Estimates for ideal, clean interfaces

PtSn(10-10)/PrMg(100) interface | ML-r²SCAN+rVV10 | interface separation energy: 2.63 J m⁻²
fcc Co(110)/TaSi2(10-11) interface | ML-r²SCAN+rVV10 | interface separation energy: 4.95 J m⁻²
Im-3m Fe(110) on P63/mmc Lu(0001) | ML-r²SCAN+rVV10 | interface separation energy: 3.96 J m⁻²
Nb3S4(11-20)/Fe(111) interface | ML-r²SCAN+rVV10 | interface separation energy: 2.09 J m⁻²
BaMoO3(100)/SrS2(112) interface | ML-r²SCAN+rVV10 (remark: this method failed a lab check: work of separation) | interface separation energy: 1.7 J m⁻²
Sn(110)/PdHg(110) interface | ML-r²SCAN+rVV10 | interface separation energy: 1.68 J m⁻²
triclinic HfZrO4(101) [baddeleyite (-101)]/BeS(100) interface | ML-r²SCAN+rVV10 | interface separation energy: 1.84 J m⁻²
Ir(100)/TiAl3(101) interface | ML-r²SCAN+rVV10 | interface separation energy: 5.23 J m⁻²
Sr(001) on BaF2(111) (fluorite structure) | ML-r²SCAN+rVV10 (remark: this method failed a lab check: a work of adhesion's change between two substrates) | work of interfacial separation per unit area: 0.5 J m⁻²
KSmS2(10-11)/NaLuS2(10-14) interface | ML-r²SCAN+rVV10 | interface separation energy: 0.46 J m⁻²
I4/mcm Ta2Ni(211) on P-3m1 MgBr2(0001) | ML-r²SCAN+rVV10 (remark: this method failed a lab check: work of separation) | interface separation energy: 0.39 J m⁻²
Nb3Sn(100)/Ni3Sn4(100) interface | ML-r²SCAN+rVV10 | interface separation energy: 3.58 J m⁻²
I222 Ag2BaSnS4(100) on R-3m CdCN2(01-12) | ML-r²SCAN+rVV10 | interface separation energy: 0.46 J m⁻²
SrGa4(112)/ZrIr3(100) interface | ML-r²SCAN+rVV10 | interface separation energy: 4.1 J m⁻²
Mo(110)/In4Sn3O12(001) interface | ML-r²SCAN+rVV10 (remark: this method failed a lab check: work of separation) | interface separation energy: 3.06 J m⁻²
Tb2O2Te(103)/Li2PdO2(011) interface | ML-r²SCAN+rVV10 | interface separation energy: 0.97 J m⁻²
Pm-3m BaSnO3(100) on Pnma ThS2(100) | ML-r²SCAN+rVV10 | interface separation energy: 1.42 J m⁻²
TaB(001)/Tc(10-11) interface | ML-r²SCAN+rVV10 | interface separation energy: 5.57 J m⁻²
P4/mmm TiAl(110) on P63/mmc LiO(0001) | ML-r²SCAN+rVV10 (remark: this method failed a lab check: work of separation) | interface separation energy: 2.82 J m⁻²
CuPd(110) on GeO2(100) (rutile structure) | ML-r²SCAN+rVV10 (remark: this method failed a lab check: a work of adhesion's change between two substrates) | work of interfacial separation per unit area: 0.85 J m⁻²
CuAu(001)/Sn(100) interface | ML-r²SCAN+rVV10 | interface separation energy: 2.38 J m⁻²
HfRu(110)/Ta2O5(110) interface | ML-r²SCAN+rVV10 (remark: this method failed a lab check: work of separation) | interface separation energy: 2.1 J m⁻²
CoSi2(110)/TiSb2(101) interface | ML-r²SCAN+rVV10 | interface separation energy: 2.21 J m⁻²
NdSF(001)/tetragonal GeO2(100) interface | ML-r²SCAN+rVV10 | interface separation energy: 0.39 J m⁻²